Estimates, from a fitted model

Columns: ML-estimated shear modulus [GPa]; ML-estimated average volume per atom [Å³/atom]
Co₃LaBi₄O₁₂ 46.0 13.16
Ti₃Si₀.₄₆Sn₀.₅₄C₂ 124 12.71
Dy₀.₅Lu₀.₅ 26.2 30.2
BaDy₂B₂O₇ 44.0 13.07
Tl₂V₂CuP₂O₁₂ (#14) 25.4 14.05
Sr₃MnGa₆Te₁₃ 15.8 31.8
K₃C₆₀ 88 9.39
Fe₀.₃₇₇₂V₀.₅₆₅₈O 62 10.17
Tm₀.₉₅Sc₀.₀₅As (#225) 57 23.3
TaC₀.₇₈₄N₀.₁₉₆ 206 10.90
Cu₅.₆₄Au₀.₃₆P₅ 44.6 14.92
Sr₃Ho₆V₄Ga₆O₃₁ 53 12.93
Sc0.05Y0.95HO2 49.0 11.21
CsScFeF6 23.5 16.15
Ru₁.₀₂Mo₀.₈₇Ni₀.₀₉₉Pd₀.₀₁₁P 107 13.41
Mg₀.₉₇Li₀.₀₃O 124 9.27
Rb4Ca3H10 15.5 20.0
Ta4GaSi3 113 15.38
Er2Se2O 40.1 20.9
NaNdO₂ 49.1 15.16
Dy₀.₇₅Ca₀.₂₅ 15.2 34.9
Ti₃AlPN 108 13.27
Nb₀.₉₅Hf₀.₀₅N 162 10.63
BaTb2O4 61 15.90
Ca₃GeO₅ 45.8 14.00
Mo₅In₃ 75 17.65
GdO₃ 48.8 12.38
Ti₃Si₀.₄Ge₀.₆C₂ 133 12.15
Ni₂Te₂H₆SO₁₃ 25.7 10.42
V₆MnSiC₄ 124 10.64
Sm₀.₈Pr₀.₂ 18.8 33.3
Ba₀.₉₂Ni₄Sb₁.₅₂Sn₁₀.₄₈ 38.8 22.4